Neural-network predictions.

Formula & Space group & Case & Functional & Remark & Result \\
\hline
non-crystalline Ta$_{0.43}$Ti$_{0.4}$Si$_{0.17}$O$_{1.87}$N$_{0.23}$ & - & - & ML-DFT-r2SCAN & a learned potential made the glass & static dielectric constant 19.1 \\
RhFeV$_2$ & P4/mmm & (102) surface & ML-DFT-r2SCAN & - & adsorption energy of S by r2SCAN -3.26 eV \\
CdMg$_3$S$_4$ & Pmn2$_1$ & - & ML-r²SCAN+rVV10 & - & mean lattice thermal conductivity with one isotope of each element at 300 K by the Boltzmann equation in r2SCAN 9.1 W/(m K) \\
La gate electrode on SiO$_2$ & - & - & ML-DFT-r2SCAN & a learned potential made the glass & unrelaxed work of separation 3.04 J/m² \\
KHg$_2$SO$_3$Cl$_3$ & Cmc2$_1$ & N$_\text{O}$ & ML-r²SCAN with HSE06 band edges & further charges may be stable & transition level above valence band (0/-1) 1.79 eV \\
CaUO4 & P2/c & (010) surface & ML-DFT-r2SCAN & - & ionization energy 6.77 eV \\
Si4O7Te & Cm & - & ML-r²SCAN+rVV10 & - & electron effective mass 0.69 electron masses \\
Sc(0001) on TiO2(100) (rutile structure) & - & - & ML-r²SCAN+rVV10 & this method failed a lab check & work of separation 3.16 J/m² \\
Mg$_5$SeS$_4$ & I4/mmm & N$_\text{S}$ & ML-DFT-HSE06 & further charges may be stable & transition level above valence band (0/-1) 0.49 eV \\
CH$_2$ClF & P2$_1$ & - & ML-r²SCAN+rVV10 & - & predicted band gap 6.41 eV \\
Mg4Be3P6Pt3I20 & Ibam & - & ML-DFT-r2SCAN & - & formation energy -0.64 eV per atom \\
In$_x$Al$_{1-x}$As (x = 0.625)/In$_x$Al$_{1-x}$Sb (x = 0.25) interface, pseudomorphic on In$_{0.25}$Al$_{0.75}$As(001) & - & - & ML-HSE06+SOC & this method failed a lab check & hole barrier from the first layer into the second -0.88 eV \\
Ti$_6$RhTe$_4$N$_4$ & P2$_1$/m & - & ML-DFT-r2SCAN & - & predicted band gap 0.00 eV \\
InSb/Al$_{0.875}$Ga$_{0.125}$As$_{0.8125}$P$_{0.1875}$ interface, pseudomorphic on GaAs(001) & - & - & ML-HSE06+SOC & this method failed a lab check & electron barrier from the first layer into the second 0.49 eV \\
CuMg$_4$Sc$_5$ & P4/mmm & - & ML-DFT-r2SCAN & - & formation energy -0.07 eV per atom \\
InNdO$_3$ & R-3c & - & ML-DFT-r2SCAN & - & electron effective mass 0.39 electron masses \\